* Na₂Li₂AgI₅ (No. 71), (001) surface: ML-r2SCAN VBM depth below vacuum 6.01 eV
* Ag₂SiP₂ (No. 122), (102) surface: ML-r2SCAN VBM depth below vacuum 5.27 eV
* Ac₂ONF (No. 156), (011̄4) surface: ML-r2SCAN+rVV10 VBM depth below vacuum 3.18 eV
* SrZrI₆ (No. 163), (0001) surface: ML-r2SCAN+rVV10 VBM depth below vacuum 6.70 eV